Estimates for ideal, clean interfaces

At the ML-predicted r2SCAN+rVV10 level, Fm-3m AgBr(100) covered by I4/mcm W<sub>2</sub>B(001) (remark: this method failed a lab check: work of separation) shows a W<sub>sep</sub> of 1.93 J m⁻².
According to ML-predicted r2SCAN+rVV10, P-3m1 Ge<sub>2</sub>As<sub>2</sub>Te<sub>5</sub>(0001) covered by F-43m BeS(111)B has a W<sub>sep</sub> of 0.4 J m⁻².
According to ML-predicted r2SCAN+rVV10, I-42d CuAlTe<sub>2</sub>(110) covered by Pm-3n W(100) (remark: this method failed a lab check: work of separation) has a W<sub>sep</sub> of 2.46 J m⁻².
According to ML-predicted r2SCAN+rVV10, R-3m Ba<sub>2</sub>PCl(01-12) covered by Pnma TiB(101) (remark: this method failed a lab check: work of separation) has a W<sub>sep</sub> of 1.86 J m⁻².